YN₇ [P6̄m2], (101̄3) surface by ML-DFT (r2SCAN) -> surface energy γ 0.30 J/m2
La2RuGe2 [C2/m] by ML-DFT (r2SCAN) -> Drude plasma energy ħΩ_p 1.84 eV